Output of a DFT surrogate:

[ML-r²SCAN] ZrAgZn₁₇(0001) slab in R3m, No. 160: surface energy γ = 1.0 J/m²
[ML-HSE06 + SOC] In₀.₅₆₂₅Ga₀.₄₃₇₅P/In₀.₁₈₇₅Al₀.₈₁₂₅P heterojunction, strained to Si₀.₂₅Ge₀.₇₅ (001) (remark: this method failed a lab check): conduction-band edge of In₀.₁₈₇₅Al₀.₈₁₂₅P above that of In₀.₅₆₂₅Ga₀.₄₃₇₅P = -0.2 eV
[ML-r2SCAN+rVV10] NaSrP₃O₉ in P1̄, No. 2: estimated energy band gap = 6.3 eV
[ML-r2SCAN+rVV10] Ti₆ReRh in Pm3̄, No. 200: estimated energy band gap = 0.0 eV
[ML-r²SCAN] BaSr₃Al₄Ga₁₂Ir₄ in P31m, No. 157: plasma frequency = 3.1 eV
[an ML model of a dielectric-dependent hybrid + SOC] SrHf₀.₅Ti₀.₅O₃/AgTaO₃ heterojunction, strained to LSAT (001) (remark: this method failed a lab check): valence-band edge of SrHf₀.₅Ti₀.₅O₃ above that of AgTaO₃ = -0.9 eV
[ML-r2SCAN+rVV10 with HSE06 band edges] Ba₄Sb₂O (001) contacted by ScPt₃ (100) (remark: this method failed a lab check): Schottky barrier Φ_n = 0.2 eV
[ML-r²SCAN] CdAlAsS in R3m, (11-23) surface, from the bulk band edges: ionization energy = 5.7 eV
[ML-r²SCAN] crystalline Ta3ZrC4 on amorphous ZrO2 (remark: a learned potential made the glass): unrelaxed W_ad = 2.1 J/m²
[ML-r²SCAN] ZrNiPt4 in C2/m: heat of formation = -0.7 eV per atom
[ML-r2SCAN+rVV10] glassy BBiSiOxNy (B:Bi:Si = 82:13:5, O:N = 65:35) (remark: a learned potential made the glass): per-atom formation energy = -1.8 eV per atom
[ML-r2SCAN+rVV10] AlF₃ (101̄4)/ZrSi₂ (001) stack (remark: this method failed a lab check): ideal work of separation = 0.9 J/m²
[ML-r²SCAN] Ca2Si2C2N2O7 in R3c: shear modulus = 35 GPa
[ML-r2SCAN+rVV10] glassy SiAlOxNy (Si:Al = 79:21, O:N = 89:11) (remark: a learned potential made the glass): density ρ = 2.4 g/cc
[ML-r2SCAN+rVV10] LiInGe₂O₆(110) slab in C2/c, No. 15: ionization energy = 7.7 eV
[ML-r²SCAN] Ba2ZnPtGa in P4/nmm: plasma frequency = 2.9 eV